| formula | theory | unrelaxed work of separation [J/m²] |
|---|---|---|
| AuAl2(111) contact to single-layer ZrSe2 | ML-r2SCAN+rVV10 | 0.85 |
| Rh(100) contact to single-layer GaTe | ML-r2SCAN+rVV10 | 1.64 |
| W(110) contact to single-layer MoSe2 | ML-r2SCAN+rVV10 | 1.52 |
| PtTe contact to single-layer BiOI | ML-r2SCAN+rVV10 | 0.25 |
| monolayer phosphorene on In(101) | ML-r2SCAN+rVV10 | 0.51 |
| monolayer WS2 on Nb2CS2 | ML-r2SCAN+rVV10 | 0.33 |
| IrTe2 contact to single-layer MoS2 | ML-r2SCAN+rVV10 | 0.30 |
| Y(10-10) contact to single-layer MoSSe (S side down) | ML-r2SCAN+rVV10 | 3.02 |
| Ru(0001) contact to single-layer PtS2 | ML-r2SCAN+rVV10 | 2.04 |
| Ir(111) contact to single-layer phosphorene | ML-r2SCAN+rVV10 | 3.42 |
| NiSi2(111) contact to single-layer antimonene | ML-r2SCAN+rVV10 | 0.79 |
| MoSi2(110) contact to single-layer h-BN | ML-r2SCAN+rVV10 | 0.36 |
| Mg(10-10) contact to single-layer α-In2Se3 (tetrahedral In down) | ML-r2SCAN+rVV10 | 1.10 |
| 1T-TaS2 contact to single-layer Bi2Se3 | ML-r2SCAN+rVV10 | 0.27 |
| monolayer WSe2 on TiN(100) | ML-r2SCAN+rVV10 | 0.64 |
| PtTe contact to single-layer SnSe2 | ML-r2SCAN+rVV10 | 0.31 |
| monolayer WSi2N4 on Pd(111) | ML-r2SCAN+rVV10 | 0.62 |
| PdTe2 contact to single-layer GaS | ML-r2SCAN+rVV10 | 0.22 |
| Pb(100) contact to single-layer Bi2Te3 | ML-r2SCAN+rVV10 | 0.39 |
| Td-MoTe2 contact to single-layer WSi2N4 | ML-r2SCAN+rVV10 | 0.27 |
| monolayer α-In2Se3 (tetrahedral In down) on Bi(0001) | ML-r2SCAN+rVV10 | 0.24 |
| ZrSiSe contact to single-layer TiS3 | ML-r2SCAN+rVV10 | 0.31 |
| TiS2 contact to single-layer ZrNCl | ML-r2SCAN+rVV10 | 0.23 |
| ZrTe2 contact to single-layer ZrS3 | ML-r2SCAN+rVV10 | 0.27 |